README: all listed values are machine-learned estimates of what the stated method would give and should not be cited as calculations or measurements. Some random noise has been added.

If you need the work of separation (relaxed, with the impurity staying on whichever surface gives the lower energy) for the Bi(0001)/MnP-type PtSi(111) stack with N at 4.5 atoms per nm² between the layers (remark: this method has passed no lab check, and failed one on pairs that react), surrogate r2SCAN+rVV10 gives about 0.7 J/m².
For the minimum segregation energy (interface minus semiconductor interior, at the most favourable site) for W at an interstitial site at the interface between YPb2 (relaxed from COD 1523371) and Si(111) (remark: an idealized interface), the surrogate r2SCAN value is -1.54 eV.
Going by surrogate HSE06, the neutral binding energy (referenced to the two isolated neutral defects, positive if pairing is favoured) for a pair of adjacent defects in ZnTe comprising one Sc atom in an interstitial position and an interstitial Li atom should be 0.4 eV.
We report the surrogate r2SCAN bulk-to-interface segregation energy for one H atom in an interstitial position at an interface site in the Be5Au/Si(001) stack (remark: an idealized interface) as -0.9 eV.
